Neural-network predictions for known or invented materials (not first-principles results):

Calculations on Ti2Rh5Si in Pbam with ML-r²SCAN yield a reflectance (450 nm) of 61.1 %.
With ML-r²SCAN, we obtain for TiTaYRh in Cm a reflectance (450 nm) of 52.8 %.
Calculations on Sr4Ti3WO12 in Im-3m with ML-r2SCAN+U yield a reflectance (450 nm) of 11.8 %.
Calculations on CaCu2ZnMg in Imm2 with ML-r²SCAN yield a reflectance (450 nm) of 66.3 %.